Machine-learning estimates for materials that may not exist:

Compound; Symmetry; Theory; Result
LaPtAs; I41md; ML-r2SCAN; unscreened plasma frequency 2.0 eV
Ti6InSn; P-6m2; ML-r2SCAN; unscreened plasma frequency 1.9 eV
Ni2InP; P21/c; ML-r2SCAN; unscreened plasma frequency 3.7 eV
La3SiSbTe3; Pm-3m; ML-r²SCAN+rVV10; unscreened plasma frequency 2.7 eV
Pd2Ni3Ge2; C2/m; ML-r2SCAN; unscreened plasma frequency 4.6 eV
ordered Ta1.5Nb0.5Se; P4mm; ML-r2SCAN; unscreened plasma frequency 3.2 eV
Y6Hf2ZrZn24; P21/m; ML-r2SCAN; unscreened plasma frequency 2.7 eV
Pd2CuSi; P4/mmm; ML-r2SCAN; plasma energy ħω_p (r2SCAN) 6.3 eV